# Estimates from a network trained on simulations for possibly hypothetical materials (not first-principles results)

Formula & Space group & System & Method & Remark & Result \\
\hline
CaTa2N4 & P2_1 & - & ML-HSE06 & - & static dielectric constant 16.6 \\
ordered Cd0.5Zn0.5S & Pna2_1 & nitrogen at the sulfur position & ML-r2SCAN with HSE06 band edges & further charges may be stable & transition level ε(0/-1) measured from the VBM 0.67 eV \\